Machine-learning estimates, not calculations

m-hafnium oxide, lanthanum–phosphorus complex (La_Hf–P_O) by ML-predicted HSE06 (remark: shallow levels aren't counted) => (-2/0) thermodynamic transition level above the valence band edge 2.93 eV
4H-silicon carbide (P6_3mc), chromium–carbon complex (Cr_Si–C_i) by ML-HSE06 (remark: shallow levels aren't counted) => (+1/+2) thermodynamic transition level above the valence band edge 0.74 eV
α-alumina, magnesium–selenium complex (Mg_Al–Se_O) by surrogate HSE06 (remark: shallow levels aren't counted) => (0/+1) thermodynamic transition level above the valence band edge 1.86 eV